Nb2RhSi2 in #12
functional: ML-r²SCAN
ε2^inter(1.5 eV): 29

Ho4AlPd in #124
functional: ML-r²SCAN
ε2^inter(1.5 eV): 23

ScNi4Zn in F-43m
functional: ML-r²SCAN
ε2^inter(1.5 eV): 34

Y2Sc6Al4Ga5Au15 in #8
functional: ML-r²SCAN
ε2^inter(1.5 eV): 27

ScMnPt4 in Immm
functional: ML-r²SCAN
ε2^inter(1.5 eV): 28

SrGa5Ni2Ir6Pt in Amm2
functional: ML-r²SCAN
ε2^inter(1.5 eV): 29

Pd5SbP in #123
functional: ML-r²SCAN
ε2^inter(1.5 eV): 20

NbLa8Zn2 in #12
functional: ML-r²SCAN
ε2^inter(1.5 eV): 36

Au4In2Al5 in #10
functional: ML-r²SCAN
ε2^inter(1.5 eV): 35

Mg7Ti4W3 in P4/mmm
functional: ML-r²SCAN
ε2^inter(1.5 eV): 33

Mg3AlIn6Ga2 in #166
functional: ML-r²SCAN
ε2^inter(1.5 eV): 40

TaVSn in #62
functional: ML-r²SCAN
ε2^inter(1.5 eV): 27

Ti4CoN2 in #63
functional: ML-r²SCAN
ε2^inter(1.5 eV): 25

Mg14HfAl in #38
functional: ML-r²SCAN
ε2^inter(1.5 eV): 35

Ca2MgZn3Cu4 in #115
functional: ML-r²SCAN
ε2^inter(1.5 eV): 15

Cu2Zn3Sn2 in #194
functional: ML-r²SCAN
ε2^inter(1.5 eV): 43

YPd6Zn6 in #71
functional: ML-r²SCAN
ε2^inter(1.5 eV): 21

Pd3AgS in #28
functional: ML-r²SCAN
ε2^inter(1.5 eV): 20

CsCoRuP2 in #119
functional: ML-r²SCAN
ε2^inter(1.5 eV): 14

Ag5Rh2Sn in Immm
functional: ML-r²SCAN
ε2^inter(1.5 eV): 21

Sr3Zn7Ni2Pt2 in #123
functional: ML-r²SCAN
ε2^inter(1.5 eV): 18

Sc5Ru4Al in #123
functional: ML-r²SCAN
ε2^inter(1.5 eV): 9

La8Sc14Ga43Pd in Cmmm
functional: ML-r²SCAN
ε2^inter(1.5 eV): 30

HfMn2C2 in #2
functional: ML-r²SCAN
ε2^inter(1.5 eV): 23

Y2ThZn3Ru3 in P-3m1
functional: ML-r²SCAN
ε2^inter(1.5 eV): 36

MnPdGa in P63/mmc
functional: ML-r²SCAN
ε2^inter(1.5 eV): 14

ZrPt6Ga5 in #65
functional: ML-r²SCAN
ε2^inter(1.5 eV): 25

Mn4Al5In5P2 in #162
functional: ML-r²SCAN
ε2^inter(1.5 eV): 34

Ag4Au3Zn in Immm
functional: ML-r²SCAN
ε2^inter(1.5 eV): 5.7

YSc2Zn3Cu12 in #146
functional: ML-r²SCAN
ε2^inter(1.5 eV): 20

Pd4HfZn2Sn in P3121
functional: ML-r²SCAN
ε2^inter(1.5 eV): 18

Ca8CrAu2 in C2/m
functional: ML-r²SCAN
ε2^inter(1.5 eV): 16